# Machine-learning estimates for known or invented materials

Within ML-r2SCAN, indium scandium zirconium nitride (InSc2Zr3N6) (C2/m) is found to have an Im ε_inter at ħω = 3 eV of 4.08.

zirconium iridium antimonide (Zr2Ir2Sb) (C2/c) was studied in ML-r2SCAN, where its Im ε_inter at ħω = 3 eV equals 18.4.